{"compound": "amorphous Sb26Te38Se36", "method": "ML-r2SCAN with HSE06's shift", "remark": "a learned potential made the glass; this method failed a lab check", "predicted Tauc gap [eV]": 0.76}
{"compound": "amorphous Ge31Te56S13", "method": "ML-r2SCAN with HSE06's shift", "remark": "a learned potential made the glass; this method failed a lab check", "predicted Tauc gap [eV]": 0.62}
{"compound": "amorphous Al20Ge26Mg54", "method": "ML-r2SCAN with HSE06's shift", "remark": "a learned potential made the glass; this method failed a lab check", "predicted Tauc gap [eV]": 1.92}
{"compound": "amorphous Sc84W16 oxide", "method": "ML-r2SCAN with HSE06's shift", "remark": "a learned potential made the glass; this method failed a lab check", "predicted Tauc gap [eV]": 4.40}